compound & symmetry & case & functional & remark & result \\
\hline
amorphous 58.2GeO$_2$·26.2Ta$_2$O$_5$·15.6La$_2$O$_3$ & - & - & ML-r²SCAN & a learned potential made the glass & static dielectric constant ε$_0$ 14 \\
orthorhombic KB$_3$H$_8$ (potassium octahydridotriborate) & Cmcm & - & ML-r²SCAN & - & hole effective mass m$_h$* 2.6 m_0 \\
tetragonal MgPt$_5$(103) surface & P4/mmm & - & ML-r²SCAN & - & work function 5.1 eV \\
tetragonal BaAu$_2$Bi$_2$ & P4/nmm & - & ML-r2SCAN+rVV10 & - & ω$_p$ 4.0 eV \\
Pd7PbTe2 & I4/mmm & - & ML-HSE & - & predicted E$_{gap}$ 0.0 eV \\
La5Ti2AlFe2B11 & P21/m & - & ML-DFT-LDA & - & compression modulus 125 GPa \\
amorphous Al$_{24}$Ge$_{16}$As$_{25}$Te$_{27}$Se$_8$ & - & - & ML-r2SCAN+D3 & a learned potential made the glass & energy of formation (E$_{form}$) -0.3 eV per atom \\
InNb6Te8 & P-6 & (21-31) surface & ML-r²SCAN & - & work function 4.2 eV \\
rhombohedral Th$_3$N$_4$(0001)/rhombohedral RbSmSe$_2$(0001) & - & - & ML-r2SCAN+rVV10 with HSE06 band edges & 4f levels left out & ΔE$_v$ (film relative to the substrate) -2.0 eV \\
Sr0.5Pb0.5Zr0.5Hf0.5O3/Ba0.5Pb0.5TiO3 on Sr0.5Pb0.5Zr0.5Hf0.5O3(001) & - & - & an ML model of a dielectric-dependent hybrid + spin-orbit coupling & this method failed a lab check & ΔE$_v$ (first layer relative to the second layer) 0.0 eV \\
trigonal AgScTi$_2$Te$_6$ & P$\bar{3}$1m & - & ML-r²SCAN & - & ω$_p$ 1.2 eV \\
CuZn(110)/KTaO$_3$(110) & - & - & ML-r2SCAN+rVV10 with HSE06 band edges & - & electron injection barrier -0.3 eV \\
orthorhombic Zr$_2$V$_2$O$_9$(100) surface & Cmce & - & ML-r²SCAN & - & E$_{surf}$ 0.6 J/m^2 \\
tetragonal Fe$_6$CrSi(110) surface & P4/mmm & - & ML-r²SCAN & - & work function 4.5 eV \\
triclinic Ba$_8$HfTi$_4$Si$_3$P$_{16}$ & P$\bar{1}$ & migration of the titanium vacancy, ion charge: 2, path: the easiest & ML-r2SCAN on a learned potential's paths & - & diffusion energy barrier 1.9 eV \\
amorphous Hf$_{0.36}$Zr$_{0.35}$La$_{0.29}$O$_{0.707}$N$_{0.766}$ & - & - & ML-r2SCAN+rVV10 & a learned potential made the glass & ρ 7.2 g/cm3 \\
orthorhombic Mo$_2$CoRh & Pmm2 & - & ML-r²SCAN & - & ω$_p$ 4.8 eV \\
monoclinic Ca$_2$V$_2$O$_7$ (calcium pyrovanadate) & C2/c & - & ML-r2SCAN+rVV10 & - & ΔH$_f$ -3.0 eV per atom \\
orthorhombic K$_2$TiTeSe$_2$ & Cmcm & - & ML-r2SCAN+rVV10 & - & rigidity modulus 12 GPa \\
Ba2LuIn14Ni8 & P4/nmm & - & ML-r²SCAN & - & compression modulus 71 GPa \\
InGa2As3 & Cc & neutral As vacancy, As-rich & ML-r2SCAN+rVV10 & - & E$_f$ 3.0 eV \\
interface between crystalline MoSc and a-HfO$_2$ & - & - & ML-r²SCAN & a learned potential made the glass; this method failed a lab check & EWF 3.5 eV \\
interface between a-Pr$_{0.8}$Be$_{0.2}$O$_{0.85}$P$_{0.37}$ and GaN & - & - & ML-r2SCAN with hybrid band edges & a learned potential made the glass; this method failed a lab check; 4f levels left out & electron tunneling barrier 0.9 eV \\
amorphous As42Te34Se24 & - & - & ML-r2SCAN+rVV10 & a learned potential made the glass & ρ 5.0 g/cm3 \\